Approximate values from a learned model for known or invented materials (not simulated directly)

We ran ML-r²SCAN+rVV10 on amorphous Fe44Ti28La28 oxide (remark: a learned potential made the glass) and found that its Young modulus is 95 GPa.
When Ti<sub>2</sub>Cr<sub>2</sub>C<sub>3</sub> [C2/m, #12] is calculated with ML-r²SCAN, quasi-harmonic to first order, the r²SCAN orientation-averaged coefficient of linear thermal expansion at 300 K is 6 ppm/K.
We ran ML-r²SCAN and HSE06 on C<sub>18</sub>H<sub>16</sub>O<sub>5</sub>S [P-1, #2] and found that its static ε<sub>r</sub> is 3.8.
When SrY on amorphous HfSiO4 is calculated with ML-r²SCAN (remark: a learned potential made the glass; this method failed a lab check), the WF_eff is 3.6 eV.